a-(SiO2)0.802(Ga2O3)0.07(MgO)0.128 by ML-r2SCAN with HSE06's shift (remark: a learned potential made the glass; this method failed a lab check) → estimated Tauc gap 5.67 eV
amorphous Si39Na26Ga23Ti12 oxide by ML-r2SCAN with HSE06's shift (remark: a learned potential made the glass; this method failed a lab check) → estimated Tauc gap 4.69 eV
a-Ga29Ge18As20Se33 (at.%) by ML-r2SCAN with HSE06's shift (remark: a learned potential made the glass; this method failed a lab check) → estimated Tauc gap 1.02 eV
amorphous Sb52Te28S20 by ML-r2SCAN with HSE06's shift (remark: a learned potential made the glass; this method failed a lab check) → estimated Tauc gap 0.59 eV
amorphous Al67Y16Zr11La6 oxide by ML-r2SCAN with HSE06's shift (remark: a learned potential made the glass; this method failed a lab check) → estimated Tauc gap 5.78 eV
a-(ZrO2)0.684(Nb2O5)0.316 by ML-r2SCAN with HSE06's shift (remark: a learned potential made the glass; this method failed a lab check) → estimated Tauc gap 4.32 eV
amorphous Hf45Y23Ni20Sb12 oxide by ML-r2SCAN with HSE06's shift (remark: a learned potential made the glass; this method failed a lab check) → estimated Tauc gap 4.65 eV
a-(Al2O3)0.61(Nb2O5)0.34(La2O3)0.05 by ML-r2SCAN with HSE06's shift (remark: a learned potential made the glass; this method failed a lab check) → estimated Tauc gap 4.45 eV